Room-temperature ML-estimated band gap E_g of S0.98O0.02: 3.29 electron volts
Here, ZrS<sub>1.91</sub>Te<sub>0.09</sub> has an ML-estimated fundamental gap of 1.44 electron volts.